Surrogate-model predictions

Task: estimate the ML-estimated DFT-HSE06 result for the complex formed by interstitial O and interstitial Fe in β-Si3N4 (remark: shallow levels aren't counted).
Answer: transition level ε(+/0) measured from the VBM 1.66 eV

Task: estimate the estimated DFT-HSE06 result for Nb on W's site next to interstitial Fe in 2H-WS2 in P63/mmc (remark: shallow levels aren't counted).
Answer: transition level ε(+/0) measured from the VBM 0.83 eV

Task: estimate the ML-estimated DFT-HSE06 result for the complex formed by a Re-for-B substitution and an O-for-N substitution in hexagonal BN (remark: shallow levels aren't counted).
Answer: transition level ε(3+/2+) measured from the VBM 0.52 eV

Q: What does ML-predicted DFT-HSE06 give for the complex formed by interstitial Ni and a P-for-O substitution in o-HfO2 in No. 29 (remark: shallow levels aren't counted)?
A: The transition level ε(3+/2+) measured from the VBM is 2.31 eV.